* Fr4OCNCl3 in P21/c, No. 14, (001) face: ML-r²SCAN surface energy 0.1 J m-2